Machine-learning estimates, not calculations

[ML-estimated HSE] diamond (C), complex formed by a substitutional Cr dopant and interstitial C (remark: shallow levels aren't counted): trap level Et − Ev (2+/+) = 0.57 eV
[surrogate HSE] β-Si₃N₄, complex formed by an I substitutional on N and a Sc substitutional on Si (remark: shallow levels aren't counted): trap level Et − Ev (+/−) = 4.09 eV
[ML-estimated HSE] baddeleyite-type HfO₂, complex formed by a Zr substitutional on Hf and interstitial K (remark: shallow levels aren't counted): trap level Et − Ev (+/0) = 5.25 eV
[ML-estimated HSE] zincite (ZnO), complex formed by a La substitutional on Zn and a missing O atom (remark: shallow levels aren't counted): trap level Et − Ev (3+/+) = 1.12 eV
[ML-predicted HSE] ordered Hf₀.₅Zr₀.₅O₂ (Pc, #7), complex formed by an Al substitutional on Zr and a Na substitutional on Zr, ordered arrangement of the alloy atoms (remark: shallow levels aren't counted): trap level Et − Ev (0/−) = 1.06 eV
[ML-HSE] α-Al₂O₃ (R3̄c, #167), complex formed by a Cd substitutional on Al and a Fe substitutional on Al (remark: shallow levels aren't counted): trap level Et − Ev (−/2−) = 4.77 eV
[ML-estimated HSE] wurtzite GaN, complex formed by a Re substitutional on Ga and interstitial Mn (remark: shallow levels aren't counted): trap level Et − Ev (3+/2+) = 0.94 eV
[ML-estimated HSE] A-type La₂O₃, complex formed by a Ge substitutional on La and a Sc substitutional on La (remark: shallow levels aren't counted): trap level Et − Ev (2+/+) = 0.58 eV
[estimated HSE] 4H-SiC, complex formed by a Ni substitutional on Si and a Sr substitutional on C (remark: shallow levels aren't counted): trap level Et − Ev (3+/2+) = 0.42 eV
[ML-predicted HSE] wurtzite AlN (P6₃mc, #186), complex formed by a Re substitutional on Al and a missing Al atom (remark: shallow levels aren't counted): trap level Et − Ev (−/2−) = 3.58 eV
[estimated HSE] zinc-blende GaP (F4̄3m, #216), complex formed by a Sr substitutional on Ga and a Zr substitutional on Ga (remark: shallow levels aren't counted): trap level Et − Ev (+/0) = 0.02 eV
[ML-estimated HSE] quartz (SiO₂) (P3₂21, #154), complex formed by a S substitutional on O and interstitial C (remark: shallow levels aren't counted): trap level Et − Ev (2+/+) = 2.37 eV